Machine-learning estimates, not calculations

| Formula | Symmetry | System | Theory | Result |
|---|---|---|---|---|
| HfO2 | Pca21 | Mn atom at an interstitial site beside Zr in place of one Hf atom | estimated HSE06 | binding energy with pair and constituents neutral 0.09 eV |
| 4H-carborundum | - | pair made of Si-site vanadium and interstitial Cl | ML-estimated HSE06 | E_bind (> 0 is attractive) for vanadium_Si⁺ + Cl_i⁺ → (vanadium_Si–Cl_i)²⁺ 0.62 eV |
| B4 ZnO | - | In at a site normally held by Zn paired with B substituting for Zn at nearest-neighbour distance | estimated HSE06 | binding energy of the complex formed via B_Zn(+1) + In_Zn(+1) → B_Zn–In_Zn(+2) -0.36 eV |
| wurtzite AlN | P63mc | chlorine atom occupying a nitrogen site paired with a chlorine atom occupying a nitrogen site | ML-predicted HSE06 | binding energy with pair and constituents neutral 0.49 eV |
| diamond | - | chlorine interstitial beside interstitial chlorine | ML-estimated HSE06 | binding energy when E_F lies at the conduction band's bottom 1.25 eV |
| beta-Ga2O3 | - | Be-on-Ga substitution as a nearest neighbour of a single K interstitial | surrogate HSE06 | charge-neutral pair binding energy 4.04 eV |
| Si-I | - | complex of a Si vacancy and a Ni interstitial | ML-predicted HSE06 | binding energy at E_F = the conduction band's bottom 1.5 eV |
| diamond-cubic Ge | - | B_Ge substitutional defect directly beside Na at an interstitial site | ML-predicted HSE06 | binding energy (positive if they attract) (Fermi level at the conduction band's bottom) 0.26 eV |
| periclase (MgO) | - | complex of interstitial iron and an extra, interstitial hydrogen atom | ML-predicted HSE06 | binding energy evaluated at the conduction band's bottom 0.44 eV |
| zinc-blende GaSb | - | nearest-neighbor pair of an extra, interstitial Cu atom and interstitial Cu | ML-estimated HSE06 | neutral binding energy 0.04 eV |
| bixbyite In2O3 | - | P at a site normally held by O with substitutional Zr on the In site as its nearest neighbour | estimated HSE06 | binding energy (positive if they attract) (P_O(+5) + Zr_In(+1) → P_O–Zr_In(+6)) -1.54 eV |
| θ-Al2O3 | - | Hf on Al's site next to Sn on Al's site | estimated HSE06 | stabilization energy of the pair in Hf_Al(0) + Sn_Al(-1) → Hf_Al–Sn_Al(-1) 0.9 eV |
| monoclinic ZrO2 | P21/c | C on the O sublattice in the first coordination shell of a single W atom replacing Zr | ML-estimated HSE06 | reaction energy gain for C_O(+4) + W_Zr(+2) → C_O–W_Zr(+6) -0.52 eV |
| orthorhombic Si2N2O | - | Sn on the Si site next to a V_Si vacancy | ML-predicted HSE06 | binding energy (positive if they attract) (Sn_Si(0) + v_Si(-4) → Sn_Si–v_Si(-4)) 0.93 eV |
| α-quartz SiO2 | - | complex of an extra Li atom between lattice sites and substitutional Al on the Si site at nearest-neighbour separation | estimated HSE06 | neutral complex dissociation energy 7.39 eV |
| InGaZnO4 | P2/m | first-neighbour pair formed by a vacancy left by a missing In atom and Cd substituting for Zn, an ordered alloy | surrogate HSE06 | binding energy of the complex formed via Cd_Zn(0) + v_In(-3) → Cd_Zn–v_In(-3) 0.02 eV |
| bulk 2H-MoS2 | - | W_Mo-Fe_i complex | ML-predicted HSE06 | E_B (neutral) -0.05 eV |
| wurtzite BeO | P63mc | interstitial Cl next to interstitial Li | estimated HSE06 | association energy for Cl_i(0) + Li_i(+1) → Cl_i–Li_i(+1) 0.43 eV |
| bixbyite Y2O3 | - | substitutional Sn on the Y sublattice paired with a H interstitial | ML-estimated HSE06 | charge-conserving binding energy for Sn_Y(-1) + H_i(-1) → Sn_Y–H_i(-2) 0 eV |
| ceria (CeO2) | Fm-3m | extra, interstitial F atom beside Ti in place of one Ce atom | estimated HSE06 | pair binding energy (Ti_Ce(-1) + F_i(-1) → Ti_Ce–F_i(-2)) 0.39 eV |
| cubic CdTe | - | B on Cd's site next to P on Cd's site | ML-estimated HSE06 | fixed-charge binding energy for B_Cd(+1) + P_Cd(-1) → B_Cd–P_Cd(0) 0.47 eV |
| hexagonal GaN | - | B on Ga's site next to B on Ga's site | surrogate HSE06 | binding energy (positive if they attract) (B_Ga(0) + B_Ga(0) → B_Ga–B_Ga(0)) -0.05 eV |
| beta-Si3N4 | P63/m | Ge on the Si site next to an Y_Si substitution | surrogate HSE06 | binding energy (positive if they attract) (Fermi level at mid-gap) -0.05 eV |
| 3C-GaP | - | nearest-neighbour pair of P at an interstitial site and In on the Ga sublattice | ML-predicted HSE06 | binding energy (positive if they attract) (In_Ga(0) + P_i(0) → In_Ga–P_i(0)) 0.04 eV |